Surrogate-model predictions

| compound | system | theory | binding energy (positive if they attract) (C_O(+2) + Fe_Hf(-1) → C_O–Fe_Hf(+1)) [eV] |
|---|---|---|---|
| m-HfO2 | C on O's site next to Fe on Hf's site | ML-predicted HSE06 | 2.69 |